Please note that all values here are machine-learned estimates of the indicated method's results, not actual calculations or measurements. Some random noise has been added.

The relaxed work of separation obtained with ML-predicted r2SCAN+rVV10 for an overlayer of Ag(001) on IrO2(100) with a sheet density of 3.5e14 B atoms per cm² at the buried interface (remark: this method has passed no lab check, and failed one on pairs that react) is 1.14 J/m^2.
Note on Sb(0001) on TaN-terminated Ta2N(-12-11) with F at 2.00 monolayer coverage trapped beneath the film (remark: not checked against measurements): relaxed work of separation (cost per unit area of detaching the film, with the impurity on the more favourable face) with ML-predicted r2SCAN is 0.21 J/m^2.
Our ML-predicted HSE06 estimate of the binding energy for neutral defects (energy released on pairing) for H on a lattice site next to Ga on a lattice site in cubic diamond (C) is 5.3 eV.
ML-predicted HSE06 | a vacant site bordered by one C and three Al in substitutional positions in diamond-cubic Ge (remark: all defects neutral) | total cluster binding energy | about 1.1 eV
For the E_bind (positive = bound) for neutral pair from neutral constituents of the Sr_Si-P_Si complex in Si, ML-predicted HSE06 yields about 2.2 eV.
For the bulk-to-interface transfer energy (dopant energy at the best interface site minus that in the semiconductor) of one Pt atom in an interstitial position where a-Zr0.9Y0.1O1.95 meets Si(001) (remark: an idealized interface; a learned potential made the glass), ML-predicted r2SCAN yields -0.4 eV.
Our ML-predicted HSE06 estimate of the E$_b$ (neutral pair from neutral constituents, energy cost of separating the pair) for a nearest-neighbor P$_\text{O}$–H$_\text{i}$ pair in m-HfO$_2$ is 3.4 eV.
